compound	method	shortest distance across the interface [Å]
Pnma IrSi(101) on R-3c NaNO3(0001)	ML-r2SCAN+rVV10	1.70
Cmm2 V2MoO8 (010) on a R-3m Ca2PI (10-14) substrate, lattice match 4	ML-r2SCAN+rVV10	2.17
P63/mmc La (0001) on a P63mc ZnO (11-20) substrate	ML-r2SCAN+rVV10	2.30
C2/m CuAl(001) on I-42d AgGaTe2(110)	ML-r2SCAN+rVV10	2.45
Fm-3m PbS(100) on Im-3m W(100), fit 3	ML-r2SCAN+rVV10	2.45
Fm-3m SrF2 (110) on a P4/nmm BaHBr (001) substrate	ML-r2SCAN+rVV10	2.95
I-42m Cu2CdSnS4 (001) on a Pm-3m SrTiO3 (100) substrate	ML-r2SCAN+rVV10	1.96
Fd-3m YRh2 (111) on a P63/mmc LiO (11-20) substrate	ML-r2SCAN+rVV10	2.02
R-3m HgIn (01-12) on a R-3m Cs2O (0001) substrate	ML-r2SCAN+rVV10	3.77
P6/mmm TiB2 (0001) on a P-4m2 Si3Ge (112) [diamond structure (110)] substrate	ML-r2SCAN+rVV10	2.40
P63/mmc Zr (0001) on a C2/m Ga2O3 (100) substrate	ML-r2SCAN+rVV10	2.14
Pnma LaScO3 (100) on a R-3m Sr3P2O8 (0001) substrate	ML-r2SCAN+rVV10	2.41